# Approximate values from a learned model for possibly hypothetical materials (not calculations)

[an ML model of a dielectric-dependent hybrid with spin–orbit coupling] KTaxSb1−xO3 (x = 0.5)/La0.5Bi0.5Al0.25Sc0.75O3 heterojunction, pseudomorphic on LaGaO3(001) (remark: this method failed a lab check): band offset VBM(first layer) − VBM(second layer) = -1.54 eV
[an ML model of the study of adsorption in HSE06+D4 (starting from r²SCAN's structures)] CaNi2O4 (C2/c, #15), (0 2 1) slab: NH3 adsorption energy (HSE06+D4) = -1.40 eV
[ML-r2SCAN meta-GGA] NbAl3 on top of InAs(001): interfacial energy γ = 1.17 J m-2
[ML-r²SCAN+rVV10 with HSE06 band edges] Cd2ZnTe3 (Cc, #9), Li_Cd (remark: further charges may be stable): charge-state transition level (0/-1) referenced to the VBM = 0.03 eV
[ML-r2SCAN meta-GGA] InGe2NbO8 (I-4m2), (100) surface: ionization energy = 7.84 eV
[ML-HSE06 hybrid DFT] Mg7Ni2W2O15 (P-1, #2), O_i (remark: further charges may be stable): charge-state transition level (0/-1) referenced to the VBM = 2.57 eV
[ML-r2SCAN meta-GGA] Li3NdN2 (Ibam, #72): E_form = -0.81 eV atom⁻¹
[ML-r²SCAN+rVV10 with HSE06 band edges] I41/amd ZrSiO4(100) on Fm-3m PbTe(100), fit 2: band offset VBM(film) − VBM(substrate) = -4.07 eV